Task: estimate the ML-r2SCAN+rVV10 result for the MgF2 (110)/SnS2 (10-10) [P3_121] interface, coincidence cell 3.
Answer: shortest interatomic distance across the interface 2.2 angstrom

Task: estimate the ML-r2SCAN+rVV10 result for Fd-3m LuRh2(111) on Im-3m K(111).
Answer: shortest interatomic distance across the interface 3.0 angstrom